Surrogate-model predictions

- Ti2GaC(0001) on InBi(001): surrogate r²SCAN+rVV10 work of separation 2.59 J/m²
- NbBO4(110) on Ta2O5(110): surrogate r²SCAN+rVV10 work of separation 0.75 J/m²
- P-6m2 MoC(11-20) on Pm-3m BaSnO3(100): surrogate r²SCAN+rVV10 (remark: this method failed a lab check: work of separation) work of separation 2.45 J/m²
- PtCoO2(0001) on LaB6(111): surrogate r²SCAN+rVV10 work of separation 4.87 J/m²
- NbP(101) on Cr(110): surrogate r²SCAN+rVV10 work of separation 3.93 J/m²
- Ta2Te3(20-1) on BaAu2O4(110): surrogate r²SCAN+rVV10 (remark: this method failed a lab check: work of separation) work of separation 0.64 J/m²
- Pt(001) on Ti-terminated Ti2AlN(0001): surrogate r²SCAN+rVV10 (remark: this method has passed no lab check, and failed one on pairs that react) work of separation 6.66 J/m²
- Ti3O(0001) on NdMg2(100): surrogate r²SCAN+rVV10 work of separation 2.79 J/m²
- R-3m RbTmS2(0001) on P63/m Si3N4(0001): surrogate r²SCAN+rVV10 work of separation 0.74 J/m²
- Ta(100) on SmRh(100): surrogate r²SCAN+rVV10 work of separation 4.87 J/m²
- Co(0001) on NiGe(011) (MnP structure): surrogate r²SCAN+rVV10 (remark: this method has passed no lab check, and failed one on pairs that react) work of separation 2.96 J/m²
- Cs(100) on RuO2(110): surrogate r²SCAN+rVV10 work of separation 1.79 J/m²